All results below come from a machine-learned surrogate that estimates what the named method would give; none is a calculation or measurement. Some random noise has been added.

In the ML-predicted DFT-HSE06 description of a vacancy of Zn next to Ga on Zn's site in zinc-blende ZnS (F-43m), the E<sub>bind</sub> (positive if bound) for neutral defects is about 3.7 eV.
With exchange and correlation described by ML-predicted DFT-HSE06, the binding energy (positive if they attract) (between neutral defects) for a Pd dopant on a Zn site adjacent to a Nb interstitial defect in ZnSe (zinc(II) selenide) is about 2.6 eV.
ML-predicted DFT-HSE06 | a pair made of Te substituting for O and a Sc vacancy in C-type Sc2O3 | association energy (neutral pair from neutral constituents, energy cost of separating the pair) | 5.8 eV
In ML-predicted DFT-HSE06, the binding energy (positive if they attract) (between neutral defects) associated with the Scᵢ–Ta_Si complex in tetragonal zirconium orthosilicate (I4₁/amd, #141) is about -0.5 eV.
For a complex of indium incorporated on the strontium sublattice and germanium incorporated on the titanium sublattice in antiferrodistortive strontium titanate, ML-predicted DFT-HSE06 gives the binding energy (energy cost of separating the pair) for neutral pair from neutral constituents as about -0.18 eV.
Based on ML-predicted DFT-HSE06, the binding energy for neutral defects (positive means attraction) for Sb on Hf's site next to Ta on Si's site in HfSiO4 (I41/amd) is estimated at 0.7 eV.
With exchange and correlation described by ML-predicted DFT-HSE06, the binding energy (positive if they attract) (between neutral defects) for Sr on Y's site next to interstitial Au in cubic Y2O3 (Ia-3) is 2.1 eV.
In this work, the binding energy E_b (neutral defects, positive = bound) for the boron-chlorine pair (B_{i}–Cl_{i}) in cubic ZnTe at the ML-predicted DFT-HSE06 level is 2.88 eV.
Within the ML-predicted DFT-HSE06 approximation, the association energy (energy released on pairing) for neutral pair from neutral constituents for the Cd-vacancy pair (Cd_Ce–V_Ce) in ceria (CeO2) takes the value -0.8 eV.
[ML-predicted DFT-HSE06] The pair binding energy (neutral defects, positive if bound) for a pair made of Li in an interstitial position and a La atom occupying a Cd lattice site (Li(i)–La(Cd)) in CdTe is 0.4 eV.
ML-predicted DFT-HSE06 puts the binding energy (positive if they attract) (between neutral defects) for a S_O-Co_i pair in cubic Y2O3 at 0.8 eV.
This section concerns Ga on Ge's site next to interstitial Ta in alpha-quartz GeO2 (P3121), whose E_b for neutral pair from neutral constituents (> 0 is attractive) in ML-predicted DFT-HSE06 is 3.9 eV.
ML-predicted DFT-HSE06 predicts the association energy (neutral pair from neutral constituents, positive = bound) for Bi incorporated on the Te sublattice next to O incorporated on the Te sublattice ($\mathrm{Bi_{Te}}$–$\mathrm{O_{Te}}$) in cadmium(II) telluride to be 0.5 eV.
The ML-predicted DFT-HSE06 prediction for the complex binding energy for neutral pair from neutral constituents (energy released on pairing) of the Moᵢ–Liᵢ pair in theta-Al₂O₃ is 0.4 eV.
ML-predicted DFT-HSE06 | bromine on the oxygen site next to niobium in an interstitial position in tetragonal SrTiO3 | Eb (neutral defects, energy cost of separating the pair) | -1.1 eV
The ML-predicted DFT-HSE06 functional places the defect binding energy (pair and separate parts all uncharged, positive means bound) for the vanadium adatom directly beside Sb at a site normally held by Mo in MoTe$_{2}$ monolayer at 2.41 eV.
Checked the ML-predicted DFT-HSE06 E_b for neutral pair from neutral constituents (energy released on pairing) for Pt in an interstitial position adjacent to C in an interstitial position in hexagonal BN and got 4.0 eV.
